{"compound": "La2ScSn2", "space_group": "Immm", "method": "ML-r²SCAN", "average sound velocity [km/s]": 2.62}
{"compound": "Pnma GdScO3(100) on I-42m Cu2HgSiTe4(110)", "method": "ML-r²SCAN+rVV10", "interface dipole barrier [eV]": -0.78}
{"compound": "HfNbSi2Au", "space_group": "Pm", "method": "ML-r²SCAN", "second-order elastic constant C13 [GPa]": 112}
{"compound": "CdScPS", "space_group": "R3m", "system": "cadmium on the scandium site, optimal growth conditions for forming the defect", "method": "ML-r²SCAN+rVV10 with HSE06 band edges", "remark": "further charges may be stable", "defect formation energy ΔHD,q (q = -1, EF = EV) [eV]": 1.62}
{"compound": "YNi2Si2", "space_group": "P21/m", "method": "ML-r²SCAN", "visible light transmittance of a 10 nm film [%]": 37.9}
{"compound": "Pb3Ta2VO9", "space_group": "P-3m1", "method": "ML-r²SCAN+U", "B/G ratio": 2.21}
{"compound": "SrYAlS4", "space_group": "P21/m", "method": "ML-HSE06", "RI": 2.19}
{"compound": "Cs4K3Na2Ac3Br18", "space_group": "C2/m", "method": "ML-r²SCAN + spin-orbit coupling", "conduction-band spin-splitting coefficient α [eV Å]": 0.0000}
{"compound": "SrZn2Pt14Rh6", "space_group": "I4/mmm", "method": "ML-r²SCAN", "R(633 nm) [%]": 70.9}
{"compound": "RaHg3S4", "space_group": "P-43m", "method": "ML-r²SCAN+rVV10 and r²SCAN", "largest thickness-shear coupling k² [%]": 8.4}
{"compound": "PInO3", "space_group": "P-1", "method": "ML-r²SCAN+U", "effective hole mass for density of states calculations [m₀]": 1.88}
{"compound": "EuTa7O19", "space_group": "P321", "method": "ML-r²SCAN", "isochoric specific heat capacity (298 K) [J/g·K]": 0.290}